Neural-network predictions (not first-principles results):

Calculations on the a-ZrO2/Ti3Nb interface, interfacial oxygen 2 nm⁻² with ML-r2SCAN (remark: a learned potential made the glass; this method failed a lab check) yield an effective work function of 3.69 eV.
Calculations on Ca3Co on amorphous SiO2 with ML-r2SCAN (remark: a learned potential made the glass; this method failed a lab check) yield an effective work function of 2.96 eV.
With ML-r2SCAN, we obtain for the a-HfSiO4/Mg3Pt interface (remark: a learned potential made the glass; this method failed a lab check) an effective work function of 3.72 eV.
Calculations on the a-ZrO2/BaCd interface, interfacial oxygen 4.5 nm⁻² with ML-r2SCAN (remark: a learned potential made the glass; this method failed a lab check) yield an effective work function of 3.63 eV.
Calculations on the a-SiO2/Mn3Hf interface with ML-r2SCAN (remark: a learned potential made the glass; this method failed a lab check) yield an effective work function of 3.90 eV.
With ML-r2SCAN, we obtain for the a-HfO2/FeZr interface (remark: a learned potential made the glass; this method failed a lab check) an effective work function of 3.51 eV.
With ML-r2SCAN, we obtain for the a-HfSiO4/Ir3Pt interface (remark: a learned potential made the glass; this method failed a lab check) an effective work function of 5.26 eV.
With ML-r2SCAN, we obtain for the a-HfO2/CoPt interface (remark: a learned potential made the glass; this method failed a lab check) an effective work function of 4.81 eV.
With ML-r2SCAN, we obtain for the a-Al2O3/crystalline W3Os interface, interfacial oxygen 4.5 nm⁻² (remark: a learned potential made the glass; this method failed a lab check) an effective work function of 4.79 eV.
With ML-r2SCAN, we obtain for the a-SiO2/Sr3Ir interface (remark: a learned potential made the glass; this method failed a lab check) an effective work function of 2.86 eV.
With ML-r2SCAN, we obtain for the a-SiO2/W3Mo interface (remark: a learned potential made the glass; this method failed a lab check) an effective work function of 4.10 eV.
With ML-r2SCAN, we obtain for the a-HfSiO4/largely disordered Y3Mo interface (remark: a learned potential made the glass; this method failed a lab check) an effective work function of 3.65 eV.
With ML-r2SCAN, we obtain for the a-ZrO2/CdCu interface (remark: a learned potential made the glass; this method failed a lab check) an effective work function of 3.92 eV.
With ML-r2SCAN, we obtain for the a-Al2O3/Ni3Pt interface (remark: a learned potential made the glass; this method failed a lab check) an effective work function of 4.69 eV.
With ML-r2SCAN, we obtain for the a-ZrO2/Ir3Ru interface, interfacial oxygen 7 nm⁻² (remark: a learned potential made the glass; this method failed a lab check) an effective work function of 5.79 eV.
Calculations on the a-HfO2/crystalline Lu3Mg interface with ML-r2SCAN (remark: a learned potential made the glass; this method failed a lab check) yield an effective work function of 3.36 eV.